# Output of a DFT surrogate for known or invented materials

Cs₃RbAlB₃Te₈O₃₂ (P1, No. 1)
functional: ML-DFT (r2SCAN)
CBM effective mass: 0.63 m0

monolayer ZrS2 on ZrSiTe
functional: ML-r2SCAN+rVV10
ideal work of separation (unrelaxed): 0.26 J/m²

Ga₆CN (P3̄1c, No. 163), (112̄2) facet
functional: ML-DFT (r2SCAN)
surface energy γ: 0.71 J/m²

bismuth sulfide (Bi₂S₃) (Pnma, No. 62), vanadium-for-Bi substitution
functional: ML-r2SCAN+rVV10 with HSE06 band edges
remark: further charges may be stable
donor level (0/1+) above Ev: 0.88 eV

Ac3Sc2RhO9 (P-3m1), Sc and Rh on each other's sites, charge: 0
functional: ML-DFT (r2SCAN)
energy cost of swapping two nearby atoms: 0.32 eV

orthorhombic Ru₅Si₃(100) on hexagonal MoSe₂(0001)
functional: ML-r2SCAN+rVV10
remark: this method failed a lab check
interface separation energy: 1.37 J/m²

Hf-Nb-Ag compound HfNb₂Ag (Cmcm, No. 63)
functional: ML-DFT (r2SCAN)
plasma frequency: 4.42 eV

CaCdO2 (P4/mmm)
functional: ML-DFT (r2SCAN)
Tr(κL)/3 of the isotopically pure material at 300 K (BTE, r2SCAN functional): 12.2 W m⁻¹ K⁻¹